Estimates for ideal, clean interfaces

ML-estimated r2SCAN+rVV10 run on Cd(101̄0) on a CoF₂(101) substrate (remark: this method failed a lab check: work of separation) finished: work of separation = 0.66 J/m²
ML-estimated r2SCAN+rVV10 run on Ba₂Nb₅O₉(001) on a TiAl₃(001) substrate finished: work of separation = 2.06 J/m²
ML-estimated r2SCAN+rVV10 run on HfSi(001) on a ScPt₃(110) substrate finished: work of separation = 4.16 J/m²
ML-estimated r2SCAN+rVV10 run on Hf₃AlN(010) on a Ta₂Se(001) substrate finished: work of separation = 2.05 J/m²